| Crystal | Symmetry | Theory | Static dielectric constant |
|---|---|---|---|
| Ba2Mg3F12 | P-1 | ML-PBEsol+U | 11 |
| Ba4RhSbO8 | Cmmm, no. 65 | ML-r2SCAN+U and HSE06 | 15 |
| Li2GeS3 | P6_1, no. 169 | ML-DFT-r2SCAN | 7 |
| CrSrAsO4 | Pnma | ML-DFT-r2SCAN | 10 |
| IrRuF6 | R-3, no. 148 | ML-r2SCAN and HSE06 | 5.4 |
| ordered Cd0.25Zn0.75O | P-4m2, no. 115 | ML-r2SCAN and r2SCAN+rVV10 | 10 |
| C6H6BrCdNO3 | P-1, no. 2 | ML-r2SCAN and r2SCAN+rVV10 | 4.8 |
| Ti2Tl2Ni8S3O22 | P1, no. 1 | ML-r2SCAN+U, with HSE06's ε∞ | 12 |
| C5H9NO2 | P2_12_12_1, no. 19 | ML-r2SCAN+U and HSE06 | 3.7 |
| NiGa2Se4 | P1, no. 1 | ML-DFT-r2SCAN | 11 |
| Na3Sr3BiP4 | P6_3mc, no. 186 | ML-r2SCAN and r2SCAN+rVV10 | 16 |
| Sr6Mn2Si5Sn3N16 | R-3m | ML-DFT-r2SCAN | 18 |
| RaGeO3 | R3m | ML-DFT-r2SCAN | 15 |
| NaSr3Be3(AlO3)3F4 | R3m, no. 160 | ML-DFT-r2SCAN | 10 |
| Pb2(N2O4)Cl2 | C2/m, no. 12 | ML-DFT-r2SCAN | 26 |
| Ba2FeNbO6 | Fm-3m, no. 225 | ML-r2SCAN+U and HSE06 | 61 |
| AcPbNbO6 | P312 | ML-PBE0 | 23 |
| KInSb2 | P4_2/mnm, no. 136 | ML-r2SCAN and r2SCAN+rVV10 | 15 |
| NaY3GeS7 | P6_3, no. 173 | ML-DFT-r2SCAN | 15 |
| Cd2GeO4 | Imma | ML-DFT-r2SCAN | 13 |
| ZnBeSi2N4 | I-4, no. 82 | ML-DFT-r2SCAN | 9 |
| SrLu2H4O2 | I4/mmm, no. 139 | ML-DFT-r2SCAN | 15 |
| SbCoO(AsO4) | P-1, no. 2 | ML-r2SCAN+U and HSE06 | 11 |
| Rb2Se | Pnma, no. 62 | ML-r2SCAN and r2SCAN+rVV10 | 8 |